Ir$_2$Co [#71] by ML-PBEsol + SOC → resistivity ρ at 300 K 14.9 micro-ohm cm
Mn$_5$Sb$_4$ [#87] by ML-DFT (PBEsol) → resistivity ρ at 300 K 75 micro-ohm cm
Al$_9$Ni$_2$La [#191] by ML-r2SCAN meta-GGA → resistivity ρ at 300 K 25.1 micro-ohm cm
CoTaZr$_2$B$_5$ [#156] by ML-r2SCAN meta-GGA → resistivity ρ at 300 K 28.3 micro-ohm cm
La$_5$Ge$_3$N [#62] by ML-r2SCAN meta-GGA → resistivity ρ at 300 K 230 micro-ohm cm
BiSc$_2$Se [#160] by ML-r2SCAN meta-GGA → resistivity ρ at 300 K 60 micro-ohm cm
Zr5Sn3 [P63/mcm] by ML-r2SCAN meta-GGA → resistivity ρ at 300 K 50 micro-ohm cm
Al$_{17}$P$_6$ [#115] by ML-PBEsol + SOC → resistivity ρ at 300 K 22.1 micro-ohm cm
Cu2SmGe2 [I4/mmm, tetragonal] by ML-r2SCAN meta-GGA → resistivity ρ at 300 K 12.8 micro-ohm cm
NiBaGe [#62] by ML-r2SCAN meta-GGA → resistivity ρ at 300 K 128 micro-ohm cm
Ru$_7$Fe$_7$NbBe$_3$ [#189] by ML-DFT (PBEsol) → resistivity ρ at 300 K 71 micro-ohm cm
Ta4Mn6ZnNi14Sn3 [Fm-3m] by ML-PBEsol + SOC → resistivity ρ at 300 K 81 micro-ohm cm